Estimates for ideal, clean interfaces

interface between Pt3Sn(111) and Si-terminated A15-type V3Si(111) | ML-r²SCAN+rVV10 (remark: this method has passed no lab check, and failed one on pairs that react) | work of separation 3.72 J m-2
cubic PtAl(110)/tetragonal SrNb4O6(001) | ML-r²SCAN+rVV10 | work of separation 2.06 J m-2
Cmcm LaRh(010) on F-43m ZnSe(110) | ML-r²SCAN+rVV10 (remark: this method failed a lab check: work of separation) | work of separation 1.04 J m-2
cubic CdS(110)/cubic InAs(100) | ML-r²SCAN+rVV10 | work of separation 0.78 J m-2
Pm-3m FeRh(110) on P63/mmc Mg(10-11) | ML-r²SCAN+rVV10 | work of separation 2.48 J m-2
hexagonal Tb(0001)/cubic HoHg(111) | ML-r²SCAN+rVV10 | work of separation 2.43 J m-2
tetragonal ZnSnP2(110)/rhombohedral NaHoS2(0001) | ML-r²SCAN+rVV10 | work of separation 0.29 J m-2
hexagonal ZrB2(11-20)/TaN(10-11) [P-6m2] | ML-r²SCAN+rVV10 | work of separation 4.09 J m-2
tetragonal MgGeAs2(100)/rhombohedral Ca2Pt3O8(0001) | ML-r²SCAN+rVV10 | work of separation 1.21 J m-2
Amm2 KNbO3(010) on P-43m Cu3NbS4(110) | ML-r²SCAN+rVV10 | work of separation 1.05 J m-2
Pm-3m HoRh(110) on Pnma SrZnO2(001) | ML-r²SCAN+rVV10 (remark: this method failed a lab check: work of separation) | work of separation 2.22 J m-2
hexagonal MoC(11-20)/cubic CoAl(110) | ML-r²SCAN+rVV10 | work of separation 3.8 J m-2
C2/m Pt3Si(10-1) on Pm-3m CuAu3(110) | ML-r²SCAN+rVV10 | work of separation 2.79 J m-2
hexagonal Dy(0001)/hexagonal LiO(10-10) | ML-r²SCAN+rVV10 (remark: this method failed a lab check: work of separation) | work of separation 5.88 J m-2
tetragonal In(001)/tetragonal CuInSe2(110) | ML-r²SCAN+rVV10 (remark: this method failed a lab check: work of separation) | work of separation 0.62 J m-2
cubic Co2FeGa(100)/cubic InP(110) | ML-r²SCAN+rVV10 (remark: this method failed a lab check: work of separation) | work of separation 2.46 J m-2
interface between Li(110) and orthorhombic perovskite-type SrHfO3(001) | ML-r²SCAN+rVV10 (remark: this method failed a lab check: a work of adhesion's change between two substrates) | work of separation 1.2 J m-2
I-4 Zr3Te(110) on P4/nmm BiOBr(001) | ML-r²SCAN+rVV10 (remark: this method failed a lab check: work of separation) | work of separation 1.48 J m-2
interface between Pd(111) and orthorhombic perovskite-type LaGaO3(010) | ML-r²SCAN+rVV10 (remark: this method failed a lab check: a work of adhesion's change between two substrates) | work of separation 1.95 J m-2
orthorhombic ScGe2(010)/hexagonal MoS2(0001) | ML-r²SCAN+rVV10 (remark: this method failed a lab check: work of separation) | work of separation 1.19 J m-2
tetragonal YB4(001)/tetragonal Cu2ZnGeS4(110) | ML-r²SCAN+rVV10 (remark: this method failed a lab check: work of separation) | work of separation 1.74 J m-2
Ta(110) on NaF(110) (rock salt structure) | ML-r²SCAN+rVV10 (remark: this method failed a lab check: a work of adhesion's change between two substrates) | work of separation 1.02 J m-2
rhombohedral Pt2Te3(0001)/trigonal Li2CeP2(0001) | ML-r²SCAN+rVV10 (remark: this method failed a lab check: work of separation) | work of separation 0.54 J m-2
tetragonal YSi2(101)/cubic Mo(110) | ML-r²SCAN+rVV10 | work of separation 3.74 J m-2